| Crystal | Symmetry | Functional | Remark | Result |
|---|---|---|---|---|
| P6/mmm YGa2(0001) on P4/nmm ZrSiSe(001) | - | ML-r2SCAN+rVV10 | this method failed a lab check | work of separation (WoS) 2.00 J/m^2 |
| Sc2NbGa3 | Cmmm | ML-DFT-r2SCAN | - | ρ(300 K) 27.4 μΩ-cm |